Formula; Space group; Functional; Electronic permittivity
La2HoTa2SbO12; C2/c; ML-HSEsol; 3.96